# ML estimates for known or invented materials

We ran ML-r2SCAN on a dilute O impurity in Ag (metallic silver) and found that its heat of solution from its element is 0.31 eV.

When the a-Si0.7B0.3O1.85/4H-SiC insulator-semiconductor interface is calculated with ML-r²SCAN with hybrid band edges (remark: a learned potential made the glass; this method failed a lab check), the electron barrier is 3.39 eV.